# ML estimates for materials that may not exist

| compound | functional | remark | formation energy E_f [eV/atom] |
|---|---|---|---|
| amorphous 58.9SiO2-35.8MgO-5.3Al2O3 (mol%) | ML-r2SCAN | a learned potential made the glass | -2.94 |
| amorphous 60.6SiO2-21.2Al2O3-14.5MgO-3.6TiO2 (mol%) | ML-r2SCAN | a learned potential made the glass | -2.98 |
| amorphous 92SiO2-8SrO (mol%) | ML-r2SCAN | a learned potential made the glass | -2.95 |
| amorphous 61Al2O3-39Ta2O5 (mol%) | ML-r2SCAN | a learned potential made the glass | -3.04 |